{"compound": "glassy Co73Y13Al8B6", "method": "ML-r²SCAN", "remark": "a learned potential made the glass", "per-atom formation energy [eV/atom]": -0.02}
{"compound": "BiDySe3", "space_group": "R3m", "method": "ML-r²SCAN", "elastic shear modulus [GPa]": 16.7}
{"compound": "KNaGeF6", "space_group": "P312", "method": "ML-r²SCAN", "estimated energy band gap [eV]": 7.10}
{"compound": "As8CdMg4Sr4Zn3", "space_group": "Pm", "system": "La incorporated on the Sr sublattice (La_Sr)", "method": "ML-r²SCAN with HSE06 band edges", "remark": "further charges may be stable", "(+1/0) donor level above the valence band [eV]": 1.26}